Approximate values from a learned model for possibly hypothetical materials

ML-r²SCAN+rVV10 with HSE06 band edges gives Na(110) bonded to MgAl₂O₄(001) an electron barrier height of 1.74 eV.
ML-r²SCAN+rVV10 with HSE06 band edges predicts that Sb(0001) bonded to SrMoO₄(112) has an electron barrier height of 1.27 eV.
ML-r²SCAN+rVV10 with HSE06 band edges predicts that Al(111) bonded to Mg-terminated KMgF₃(001) has an electron barrier height of 3.66 eV.
ML-r²SCAN+rVV10 with HSE06 band edges gives Sb(0001) on Al2O3(0001) (corundum structure) an electron barrier height of 5.50 eV.
ML-r²SCAN+rVV10 with HSE06 band edges gives CoAl(110) bonded to CeO₂(110) an electron barrier height of 0.73 eV.
ML-r²SCAN+rVV10 with HSE06 band edges gives Au(111) bonded to Li₃PO₄(110) an electron barrier height of 5.44 eV.
ML-r²SCAN+rVV10 with HSE06 band edges gives Nb(110) bonded to Pb-terminated PbTiO₃(100) an electron barrier height of 0.56 eV.
ML-r²SCAN+rVV10 with HSE06 band edges predicts that Mo(110) on CaTiO3(100) (orthorhombic perovskite structure) has an electron barrier height of 0.05 eV.
ML-r²SCAN+rVV10 with HSE06 band edges predicts that Pd(111) bonded to MgGa₂O₄(001) has an electron barrier height of 2.13 eV.
ML-r²SCAN+rVV10 with HSE06 band edges gives Ir(111) bonded to Sr₂TiO₄(001) an electron barrier height of 1.28 eV.
ML-r²SCAN+rVV10 with HSE06 band edges gives Al(001) bonded to TiO2-terminated SrTiO₃(001) an electron barrier height of 0.05 eV.
ML-r²SCAN+rVV10 with HSE06 band edges predicts that Sb(0001) bonded to CuAlO₂(01−12) has an electron barrier height of 1.86 eV.
ML-r²SCAN+rVV10 with HSE06 band edges gives K(110) on BeO(11−20) (wurtzite structure) an electron barrier height of 3.15 eV.
ML-r²SCAN+rVV10 with HSE06 band edges predicts that Au(111) on MgSiN2(010) (β-NaFeO2 structure) has an electron barrier height of 3.34 eV.
ML-r²SCAN+rVV10 with HSE06 band edges predicts that TiAl(101) bonded to ThO₂(110) has an electron barrier height of 2.01 eV.
ML-r²SCAN+rVV10 with HSE06 band edges predicts that Cu(001) bonded to SrO(001) has an electron barrier height of 2.20 eV.
ML-r²SCAN+rVV10 with HSE06 band edges gives Rh(001) bonded to Li₂O(110) an electron barrier height of 3.74 eV.
ML-r²SCAN+rVV10 with HSE06 band edges gives Ag(111) bonded to Al₂SiO₅(101) an electron barrier height of 2.77 eV.
ML-r²SCAN+rVV10 with HSE06 band edges predicts that Cr(110) bonded to BaO(110) has an electron barrier height of -0.07 eV.
ML-r²SCAN+rVV10 with HSE06 band edges predicts that AgMg(110) on ZrO2(100) (polar orthorhombic hafnia structure) has an electron barrier height of 1.00 eV.
ML-r²SCAN+rVV10 with HSE06 band edges gives Sr(001) bonded to CaWO₄(001) an electron barrier height of 0.53 eV.
ML-r²SCAN+rVV10 with HSE06 band edges gives Ni(111) bonded to YOF(0001) an electron barrier height of 3.14 eV.
ML-r²SCAN+rVV10 with HSE06 band edges gives Li(110) bonded to La₂SiO₅(−101) an electron barrier height of 1.33 eV.
ML-r²SCAN+rVV10 with HSE06 band edges gives Al₃Sc(111) bonded to ThO₂(110) an electron barrier height of 2.32 eV.
ML-r²SCAN+rVV10 with HSE06 band edges gives Ni(001) bonded to NaTaO₃(120) an electron barrier height of 0.36 eV.
ML-r²SCAN+rVV10 with HSE06 band edges predicts that RuAl(110) on GeO2(110) (rutile structure) has an electron barrier height of 0.80 eV.
ML-r²SCAN+rVV10 with HSE06 band edges gives Pd(001) on Al2O3(100) (β-gallia structure) an electron barrier height of 3.07 eV.
ML-r²SCAN+rVV10 with HSE06 band edges gives Bi(0001) bonded to Sr-terminated SrSnO₃(010) an electron barrier height of 1.27 eV.
ML-r²SCAN+rVV10 with HSE06 band edges predicts that Cr(110) on InTaO4(010) (wolframite structure) has an electron barrier height of 1.14 eV.
ML-r²SCAN+rVV10 with HSE06 band edges predicts that Fe(110) on TeO2(100) (paratellurite structure) has an electron barrier height of 2.04 eV.
ML-r²SCAN+rVV10 with HSE06 band edges predicts that Nb(110) on CuAlO2(01−12) (delafossite structure) has an electron barrier height of 1.72 eV.
ML-r²SCAN+rVV10 with HSE06 band edges predicts that Cd(0001) bonded to Li₂SiO₃(100) has an electron barrier height of 3.32 eV.